Predictions of a model fitted to DFT (not simulated directly).

an ML model of the study of a defect (r2SCAN, against HSE06's band edges) run on gallium aluminum antimonide (Ga₃AlSb₄) in P4̄3m, Cd atom occupying an Al lattice site (CdAl) (remark: further charges may be stable) finished: defect formation energy at mid-gap under the most favorable growth conditions = 0.18 eV
an ML model of the study of a defect (r2SCAN, against HSE06's band edges) run on rankinite (Ca₃Si₂O₇), Ni in an interstitial position (Niᵢ) (remark: further charges may be stable) finished: defect formation energy at mid-gap under the most favorable growth conditions = 2.39 eV
ML-r2SCAN+rVV10 with HSE06 band edges run on aluminum telluride (Al₂Te₃) in C2/m, Te self-interstitial (Teᵢ), under the most favorable growth conditions for the defect (remark: further charges may be stable) finished: energy of defect formation with the Fermi level at the gap centre = 1.08 eV
an ML model of the study of a defect (r2SCAN+rVV10, against HSE06's band edges) run on Ag2MgGeTe4 in I-42m, interstitial H (remark: further charges may be stable) finished: defect formation energy at mid-gap under the most favorable growth conditions = 1.61 eV
ML-r2SCAN with HSE06 band edges run on SrLi₂GeS₄ in P3₂21, Li vacancy (VLi), under the most favorable growth conditions for the defect (remark: further charges may be stable) finished: energy of defect formation with the Fermi level at the gap centre = 0.24 eV
ML-r2SCAN with HSE06 band edges run on ZrO2 in Pca21, N on O's site, in the growth that favours it most (remark: further charges may be stable) finished: energy of defect formation with the Fermi level at the gap centre = 1.57 eV
ML-r2SCAN+rVV10 with HSE06 band edges run on francium chromium telluride (FrCrTe₂) in R3m, antisite Fr on the Cr sublattice (FrCr), under the most favorable growth conditions for the defect (remark: further charges may be stable) finished: energy of defect formation with the Fermi level at the gap centre = 3.14 eV
an ML model of the study of a defect (r2SCAN+rVV10, against HSE06's band edges) run on CdIn₂SiAs₄ in I4̄2m, Mg atom occupying an In lattice site (MgIn) (remark: further charges may be stable) finished: defect formation energy at mid-gap under the most favorable growth conditions = 0.40 eV